Surrogate-model predictions

At the estimated r²SCAN+rVV10 level, trigonal SrMg₂As₂(0001) with a monoclinic Pd₅B₂(201) overlayer (remark: this method failed a lab check: work of separation) shows an interface separation energy of 1.9 J m⁻². At the estimated r²SCAN+rVV10 level, P4/mmm MnPt(001) on Fdd2 Y3Ge5(001) shows an interface separation energy of 3.4 J m⁻². At the estimated r²SCAN+rVV10 level, cubic LaP(100) with a cubic ThRh₃(110) overlayer (remark: this method failed a lab check: work of separation) shows an interface separation energy of 3.1 J m⁻². According to estimated r²SCAN+rVV10, tetragonal BaZrN₂(001) with a cubic Pb(110) overlayer (remark: this method failed a lab check: work of separation) has an interface separation energy of 0.7 J m⁻². According to estimated r²SCAN+rVV10, cubic ScPdSb(110) with a tetragonal CoPt(001) overlayer (remark: this method failed a lab check: work of separation) has an interface separation energy of 3 J m⁻². At the estimated r²SCAN+rVV10 level, cubic SnTe(110) with a cubic TbMg(110) overlayer (remark: this method failed a lab check: work of separation) shows an interface separation energy of 1.8 J m⁻². According to estimated r²SCAN+rVV10, the Sr-terminated SrVO₃(001)/Pd(111) interface (remark: this method has passed no lab check, and failed one on pairs that react) has a work of interfacial separation per unit area of 1.5 J m⁻². At the estimated r²SCAN+rVV10 level, tetragonal BiOCl(001) with a cubic TbHg(100) overlayer (remark: this method failed a lab check: work of separation) shows an interface separation energy of 1.9 J m⁻². According to estimated r²SCAN+rVV10, orthorhombic Cu₃Sn(001) with a tetragonal TiAlN₂(001) [rock salt (100)] overlayer has an interface separation energy of 1.6 J m⁻². At the estimated r²SCAN+rVV10 level, tetragonal BaHI(001) with a cubic ZnS(100) overlayer shows an interface separation energy of 0.2 J m⁻². According to estimated r²SCAN+rVV10, Fm-3m Ni(100) on Fm-3m Au(100) has an interface separation energy of 3.4 J m⁻². At the estimated r²SCAN+rVV10 level, Fm-3m Co2FeAl(110) on I4/mmm Y2BiO2(101) shows an interface separation energy of 1.6 J m⁻². According to estimated r²SCAN+rVV10, orthorhombic SrCaGe(001) with a cubic LaRu₂(111) overlayer (remark: this method failed a lab check: work of separation) has an interface separation energy of 1.7 J m⁻². According to estimated r²SCAN+rVV10, orthorhombic TaVO₅(100) with a tetragonal CuAu(001) overlayer (remark: this method failed a lab check: work of separation) has an interface separation energy of 0.8 J m⁻². At the estimated r²SCAN+rVV10 level, Fd-3m ZrW2(110) on R-3m RbSmSe2(10-14) (remark: this method failed a lab check: work of separation) shows an interface separation energy of 1.8 J m⁻². According to estimated r²SCAN+rVV10, cubic Ho₂O₃(110) with a rhombohedral LaCuO₃(11-20) overlayer (remark: this method failed a lab check: work of separation) has an interface separation energy of 1.8 J m⁻². At the estimated r²SCAN+rVV10 level, cubic PdSb₂(110) with a cubic AuZn(100) overlayer shows an interface separation energy of 1.9 J m⁻². At the estimated r²SCAN+rVV10 level, tetragonal CuBSe₂(101) with a cubic Ir₂P(100) overlayer (remark: this method failed a lab check: work of separation) shows an interface separation energy of 2.2 J m⁻². At the estimated r²SCAN+rVV10 level, tetragonal TlSe(100) with a tetragonal FePt(001) overlayer (remark: this method failed a lab check: work of separation) shows an interface separation energy of 2 J m⁻². According to estimated r²SCAN+rVV10, Nb(110) on Mo2B(101) (CuAl2 structure) (remark: this method has passed no lab check, and failed one on pairs that react) has a work of interfacial separation per unit area of 5 J m⁻². At the estimated r²SCAN+rVV10 level, hexagonal Pd₂Ge(11-21) with an orthorhombic Pd₃S(110) overlayer shows an interface separation energy of 2.6 J m⁻². According to estimated r²SCAN+rVV10, tetragonal MoSi₂(110) with a hexagonal Pt₂Si₃(0001) overlayer has an interface separation energy of 3.2 J m⁻². According to estimated r²SCAN+rVV10, rhombohedral MgB₉N(0001) with a hexagonal BaNiO₃(10-10) overlayer has an interface separation energy of 1.8 J m⁻². According to estimated r²SCAN+rVV10, cubic YbPd(110) with an orthorhombic NiB(010) overlayer has an interface separation energy of 2.7 J m⁻².